ML estimates for materials that may not exist (not calculations)

At the ML-r2SCAN+D3 level, amorphous Ge16Se74Te10 (remark: a learned potential made the glass) shows an energy of formation (E_form) of -0.04 eV atom⁻¹.

At the ML-HSE06 on a learned potential's paths level, diffusion of interstitial nitrogen in tetragonal BaZn2N2 in I41/amd (ion charge: 2, path: the easiest) shows a migration barrier of 1.20 eV.

At the ML-r2SCAN+rVV10 level, non-crystalline Ta0.64Ga0.36O2.14 (remark: a learned potential made the glass) shows a modulus of elasticity in tension of 88 GPa.

According to ML-r2SCAN+D3, non-crystalline Ge0.26Si0.1Te0.44Se0.2 (remark: a learned potential made the glass) has an energy of formation (E_form) of -0.05 eV atom⁻¹.

According to ML-r2SCAN+rVV10 with HSE06 band edges, monolayer SnS2 on Zn(10-10) (remark: this method failed a lab check) has a barrier height Φ_Bn of 0.18 eV.

At the ML-r2SCAN+rVV10 level, non-crystalline magnesium scandium oxynitride (Sc/(Mg+Sc) = 0.49, N/(N+O) = 0.33) (remark: a learned potential made the glass) shows a formation energy relative to the pure elements of -2.61 eV atom⁻¹.

According to ML-r2SCAN and PBEsol+U, ScS2 in Pnnm has a high-frequency relative permittivity of 8.8.

At the ML-r2SCAN+rVV10 with HSE06 band edges level, F-43m ScPdSb(110) with a Pm-3m TiRu(100) overlayer (remark: this method failed a lab check) shows a barrier height Φ_Bn of 0.56 eV.

According to ML-DFT-r2SCAN, trigonal La2Au6Ga in P-3m1 has an ω_p of 4.45 eV.

According to ML-DFT-HSE06, amorphous Ge26Si21Te41Se12 (remark: a learned potential made the glass) has a predicted band gap E_g excluding band-tail states of 1.58 eV.

At the ML-DFT-r2SCAN level, Y5Ga2As in I4/mcm (remark: without LO-TO splitting) shows a highest-frequency Γ mode without LO–TO splitting of 210 cm⁻¹.

According to ML-r2SCAN+rVV10 with HSE06 band edges, a film of Al(001) on Hf-terminated orthorhombic perovskite-structured SrHfO3(010) has a barrier height Φ_Bn of 1.74 eV.

At the ML-DFT-r2SCAN level, the crystalline NbZrC2–a-ZrO2 interface, interfacial oxygen 4.5 nm⁻² (remark: a learned potential made the glass) shows an unrelaxed W_sep of 3.78 J/m^2.

At the ML-DFT-PBEsol level, tetragonal Hf4TiN5 in I4/m shows an intrinsic resistivity at 300 K of 16.8 μΩ-cm.

At the ML-DFT-r2SCAN level, the (001) surface of ThHfC2 in Pnma shows a surface energy γ of 1.70 J/m^2.

At the ML-DFT-r2SCAN level, TaPd2 on Ga2AsSb(001) shows an interfacial energy σ of 0.44 J/m^2.

At the ML-DD-RSH-CAM level, the In_{Cd} defect in tetragonal MgCdSe2 in P-4m2 (remark: further charges may be stable) shows a (+/0) donor level above the valence band of 3.11 eV.

At the ML-r2SCAN and HSE06 level, monoclinic PdB2O4 in Cc shows a total (electronic + ionic) dielectric constant of 6.8.

At the ML-r2SCAN+U level, rhombohedral Ti4Ge(PO4)6 in R3 shows an incompressibility of 74 GPa.

At the ML-r2SCAN+U level, orthorhombic HfVO3 in Cmcm shows an incompressibility of 192 GPa.

At the ML-DFT-r2SCAN level, orthorhombic ScTi2Cd2Ge in Pmna shows an ω_p of 2.20 eV.

According to ML-DFT-r2SCAN, a (20-21) slab of trigonal RhIr2 in P-3m1 has a surface energy γ of 2.77 J/m^2.

According to ML-r2SCAN with HSE06 band edges, the AlN(0001)–NbCr2 interface (remark: this method failed a lab check) has a barrier height Φ_Bn of 2.92 eV.

At the ML-r2SCAN+U level, the (10-1) surface of Ca2FeAsO6 in P21/c (from the bulk band edges) shows an ionization energy of 6.46 eV.